At the ML-r2SCAN+rVV10 level, BeInBS4 [I-4, #82] (absolute temperature 300 K) shows an isotopically pure lattice thermal conductivity of 13 W/(m K).

According to ML-r2SCAN, Ba3Ca4Mg2O9 [Immm, #71] has a mean lattice thermal conductivity with one isotope of each element at 300 K by the Boltzmann equation in r2SCAN of 3 W/(m K).

According to ML-r2SCAN, SrCaZnP2 [Cmc2_1, #36] (temperature: 300) has a mean lattice thermal conductivity with one isotope of each element at 300 K by the Boltzmann equation in r2SCAN of 2.7 W/(m K).

According to ML-r2SCAN, CaMgB2Te5 [I-4m2, #119] has a mean lattice thermal conductivity with one isotope of each element at 300 K by the Boltzmann equation in r2SCAN of 1.0 W/(m K).

According to ML-r2SCAN+rVV10, Cs2Ge2Se5 [I-42m, #121] has a mean lattice thermal conductivity with one isotope of each element at 300 K by the Boltzmann equation in r2SCAN of 0.4 W/(m K).

According to ML-r2SCAN, C14H19NO4 [P-1, #2] has a mean lattice thermal conductivity with one isotope of each element at 300 K by the Boltzmann equation in r2SCAN of 1.5 W/(m K).

According to ML-r2SCAN+rVV10, Zn2SnGeAs4 [I-4, #82] (absolute temperature 300 K) has an isotopically pure lattice thermal conductivity of 17 W/(m K).

At the ML-r2SCAN+D4 level, TiMo3S2O6 [P1] (temperature: 300) shows a mean lattice thermal conductivity with one isotope of each element at 300 K by the Boltzmann equation in r2SCAN of 19 W/(m K).

According to ML-r2SCAN+rVV10, KMn6Ag3S8 [R3m, #160] (absolute temperature 300 K) has an isotopically pure lattice thermal conductivity of 0.8 W/(m K).

At the ML-r2SCAN+rVV10 level, LiAlSeS [Cc, #9] (absolute temperature 300 K) shows an isotopically pure lattice thermal conductivity of 11 W/(m K).

According to ML-r2SCAN, KBBiNpO7 [Imma, #74] (temperature: 300) has a mean lattice thermal conductivity with one isotope of each element at 300 K by the Boltzmann equation in r2SCAN of 1.3 W/(m K).

At the ML-r2SCAN+rVV10 level, CsLiPuSe3 [Cmcm, #63] (temperature: 300) shows a mean lattice thermal conductivity with one isotope of each element at 300 K by the Boltzmann equation in r2SCAN of 1.7 W/(m K).